Machine-learning estimates, not calculations

Formula, Space group, Case, Method, Remark, ε(2+/0) − E_v [eV]
monoclinic hafnium oxide, "P2_1/c, monoclinic", F–Li complex (F_O–Li_i), ML-estimated DFT-HSE06, shallow levels aren't counted, 5.02